Estimates, from a fitted model

Columns: ML-estimated work function [eV]; ML-estimated volume modulus [GPa]; ML-estimated highest phonon frequency [meV]; ML-estimated indentation hardness [gigapascals]; ML-estimated volume per atom [Å³]
LiSr$_{2}$GaC$_{4}$N$_{8}$, 4.59 62 259 5.0 13.58
OsMo$_{3}$Ba$_{3}$, 2.65 35.7 35.0 2.22 30.0
AlMg$_{3}$, 3.72 43.6 37.4 1.30 21.2
Si$_{0.96}$Sb$_{0.04}$, 4.83 87 64.9 8.9 20.9
PbBi$_{0.94}$Sb$_{1.06}$Te$_{4}$, 5.06 39.4 18.0 0.59 32.7
Zr$_{0.7}$Ti$_{1.3}$GeC, 4.00 169 73.9 5.3 14.20
FeNiSe$_{2}$, 5.11 64 33.0 2.22 16.92
Hg0.75Pb0.25O [P4/nmm], 5.13 44.5 74.9 1.83 17.21
NiMnO$_{2}$, 4.79 165 51.9 5.7 9.95
La$_{0.56}$Er$_{0.44}$B$_{6}$, 2.97 178 152 24.6 9.91
TlBi0.1Sb0.9Te2 [R-3m], 4.73 34.2 15.9 0.465 32.8
Os$_{0.85}$Rh$_{0.15}$, 5.21 381 28.4 5.5 13.93
CsPrSe2, 3.94 35.6 20.7 1.57 34.5
LaB$_{5.567}$Cu$_{0.293}$, 3.07 175 133 25.1 10.42
Ce$_{0.41}$Ca$_{0.59}$B$_{6}$, 2.78 171 153 28.8 9.60
Rh$_{1.5}$Ni$_{1.5}$C, 4.88 238 82.2 6.1 10.76